Machine-learning estimates, not calculations

Within estimated r2SCAN+rVV10, a cubic Fe3Si (100)/tetragonal Pt2Si (100) stack is found to have a work of separation of 3.9 J/m².

Pm-3m PrMg(111) on R32 Ni3S2(10-11) was studied in estimated r2SCAN+rVV10, where its work of separation equals 2.87 J/m².

Within estimated r2SCAN+rVV10, a hexagonal Tl (0001)/cubic NbIr3 (111) stack is found to have a work of separation of 2.32 J/m².

a cubic Ti3AlN (110)/cubic Li2AgSb (110) stack was studied in estimated r2SCAN+rVV10 (remark: this method failed a lab check: work of separation), where its work of separation equals 2.2 J/m².

Within estimated r2SCAN+rVV10, a cubic Pd (110)/tetragonal KInTe2 (110) stack (remark: this method failed a lab check: work of separation) is found to have a work of separation of 2.08 J/m².

Within estimated r2SCAN+rVV10, an orthorhombic FeAl6 (100)/monoclinic HfS3 (001) stack (remark: this method failed a lab check: work of separation) is found to have a work of separation of 1.17 J/m².

Within estimated r2SCAN+rVV10, a cubic Cs2SnCl6 (111)/rhombohedral RbNdS2 (0001) stack is found to have a work of separation of 0.28 J/m².

Cd(0001) on NiSi2(111) (fluorite structure) was studied in estimated r2SCAN+rVV10 (remark: this method has passed no lab check, and failed one on pairs that react), where its work of separation equals 1.29 J/m².